Machine-learning estimates, not calculations

{"formula": "monoclinic ordered Hf₀.₅Zr₀.₅O₂", "sg": "Pc", "case": "complex of a Re dopant on a Zr site and a K dopant on a Hf site (ReZr–KHf), ordered arrangement of the alloy atoms", "xc": "estimated hybrid DFT (HSE06)", "remark": "shallow levels aren't counted", "trap level Et − Ev (5-/6-) [eV]": 5.49}
{"formula": "zinc-blende GaP", "case": "complex of interstitial K and an In dopant on a Ga site (Kᵢ–In_Ga)", "xc": "estimated hybrid DFT (HSE06)", "complex binding energy (In_Ga⁰ + Kᵢ¹⁺ -> (In_Ga–Kᵢ)¹⁺, positive if bound) [eV]": 0.08}
{"formula": "cubic BN", "sg": "F4̄3m", "case": "complex of interstitial Co and a S dopant on a N site (Coᵢ–S_N)", "xc": "ML-estimated hybrid DFT (HSE06)", "remark": "shallow levels aren't counted", "trap level Et − Ev (2+/1+) [eV]": 3.54}
{"formula": "GeO2", "sg": "P42/mnm", "case": "B migration by the interstitial mechanism, rutile, charge +3", "xc": "surrogate DFT (r2SCAN)", "migration barrier [eV]": 1.04}
{"formula": "m-HfO₂", "case": "complex of an Y dopant on a Hf site and a S dopant on an O site (YHf–SO)", "xc": "ML-estimated hybrid DFT (HSE06)", "remark": "shallow levels aren't counted", "trap level Et − Ev (5+/3+) [eV]": 1.23}
{"formula": "zinc-blende Si₀.₅Ge₀.₅", "case": "complex of interstitial O and interstitial C (Oᵢ–Cᵢ), ordered arrangement of the alloy atoms", "xc": "ML-hybrid DFT (HSE06)", "complex binding energy (EF at the CBM, positive if bound) [eV]": 0.86}
{"formula": "rhombohedral perovskite LaAlO₃", "case": "complex of interstitial Ni and a Ta dopant on a La site (Niᵢ–Ta_La)", "xc": "ML-estimated hybrid DFT (HSE06)", "remark": "shallow levels aren't counted", "trap level Et − Ev (1+/0) [eV]": 4.38}
{"formula": "cubic SiC", "sg": "F4̄3m", "case": "Nᵢ diffusion, 3C, -1 charge state", "xc": "ML-hybrid DFT (HSE06)", "migration barrier [eV]": 2.45}